Estimates from a network trained on simulations for known or invented materials.

Si0.53B0.29Al0.1Zr0.08O1.805 glass by ML-r²SCAN with HSE06's shift (remark: a learned potential made the glass; this method failed a lab check) => estimated Tauc gap 6.18 eV
amorphous B30Si24H32N14 at 2.382 g/cm³ by ML-r²SCAN+rVV10 (remark: a learned potential made the glass) => Young's modulus 167 GPa
InAlP2(001) contacted by LaIr5 by ML-r2SCAN meta-GGA => interface energy -0.83 J/m²
VSi3C3H2S2 (P3m1) by ML-r2SCAN meta-GGA => shear modulus 34.8 GPa
Ni2CoBr6 (C2/m) by ML-HSE06 hybrid DFT => electronic permittivity 4.18
La3YCu3Ru (P2_12_12_1, No. 19) by ML-r2SCAN meta-GGA => formation energy -0.20 eV per atom
VN(100)/1L-MoS2 contact by ML-r²SCAN+rVV10 => unrelaxed work of separation 0.68 J/m²
KScTe2(10-14) slab (R-3m, No. 166) by ML-r²SCAN+rVV10 => ionization energy 4.62 eV
Sr2ThSi2O8 (R-3m, No. 166) by ML-r²SCAN+rVV10 => electron effective mass 1.79 electron masses
GaN(10-10) contacted by YB2 by ML-r²SCAN with HSE06 band edges (remark: this method failed a lab check) => electron barrier 0.85 eV
I4/mmm OsAl2(101) on F-43m GaAs(110) by ML-r²SCAN+rVV10 (remark: this method failed a lab check) => work of separation 1.80 J/m²
Si (Fd-3m, No. 227), Cu_{i} defect by ML-r2SCAN meta-GGA (remark: further charges may be stable) => transition level above valence band (+1/0) 1.01 eV
trigonal MgBr2(0001)/CaFe2O4-type SrIn2O4(100) heterojunction by ML-r²SCAN+rVV10 with HSE06 band edges => valence offset (film less substrate) -1.71 eV
Al0.47Si0.38Y0.15O1.69 glass by ML-r2SCAN meta-GGA (remark: a learned potential made the glass) => static dielectric constant 7.7
YVO4 (I4_1/a, No. 88) by ML-r2SCAN meta-GGA => electronic permittivity by r2SCAN 4.64
Mg3VMo2 (I4) by ML-r2SCAN meta-GGA => bulk modulus 83 GPa
CaSc5ZnNi2Ge7 (P4/mmm, No. 123) by ML-r2SCAN meta-GGA => estimated band gap 0.00 eV
LiCu4Mg9BeAl5Te20 (P1), Li vacancy, in the growth that favours it most by ML-r²SCAN+rVV10 with HSE06 band edges (remark: further charges may be stable) => formation energy with Fermi level in mid gap -0.12 eV
CoMnSc2O6(111) slab (P2_1/c, No. 14), from the bulk band edges by ML-HSE06 hybrid DFT => ionization energy 7.04 eV
amorphous N62Si31Nb7 oxide by ML-r²SCAN+rVV10 (remark: a learned potential made the glass) => Young's modulus 46.7 GPa
Sm3Pb4Se4S2 (Cm, No. 8) by ML-r²SCAN+rVV10 (remark: 4f levels left out) => estimated band gap 0.00 eV
Sr6Al7O16 (I-43d, No. 220) by ML-r2SCAN meta-GGA => formation energy -3.24 eV per atom
GaScO3 (C2/c, No. 15) by ML-r2SCAN meta-GGA => bulk modulus 167 GPa
P2Se7 (P-1, No. 2), absolute temperature 300 K by ML-r²SCAN+rVV10 => isotopically pure lattice thermal conductivity 0.65 W/(m K)
YTaRu2(110) slab (Fm-3m, No. 225) by ML-r2SCAN meta-GGA => work function 3.81 eV
Ca3TiO5(110) slab (P4/mmm, No. 123) by ML-r2SCAN meta-GGA => ionization energy 4.73 eV
GaNbN2 (P63/mmc) by ML-r2SCAN meta-GGA => hole mass 0.40 m_e
Y3Cu2P2(010) slab (Cmmm, No. 65) by ML-DFT (PBEsol) => surface energy 1.04 J/m²
Co4Rh4Pd5 (P-4, No. 81) by ML-r2SCAN meta-GGA => plasma frequency 4.50 eV
bilayer of NbS3 by ML-r²SCAN+rVV10 (remark: this method failed a lab check) => work of separation 0.337 J/m²
MoSi2(001)–Ir(001) interface by ML-r²SCAN+rVV10 (remark: this method failed a lab check) => work of separation 5.54 J/m²
Cs2Ni3Se4 (Ibam), neutral Ni vacancy, Ni-rich by ML-r2SCAN meta-GGA => formation energy 1.02 eV